## Re3CoOs (P-3m1)
ML-r2SCAN results
predicted bandgap energy: 0.0 eV